# ML estimates for materials that may not exist (not calculations)

| Formula | Symmetry | System | Method | Surface energy σ [J/m^2] |
|---|---|---|---|---|
| (1 2 -1) AcAsP4 surface | P2_1/m, No. 11 | - | ML-r²SCAN | 0.65 |
| ZnGa2SiP4 | I-42m | (110) surface | ML-r²SCAN | 0.98 |
| HfTiV4O8N4 | C2/m | (110) surface | ML-r²SCAN | 0.74 |
| V12PtSn3 | Pmmm | (001) surface | ML-r²SCAN | 2.06 |
| (1 0 0) Cs2CaCl4 surface | I4/mmm, No. 139 | - | ML-r2SCAN+rVV10 | 0.27 |
| (0 1 0) CsCu2Rh2O8 surface | C2/m, No. 12 | - | ML-r²SCAN | 0.43 |
| Tl2OCl4 | P4/mmm | (100) surface | ML-r²SCAN | 0.09 |
| GeS2 | P212121 | (102) surface | ML-r2SCAN+rVV10 | 0.50 |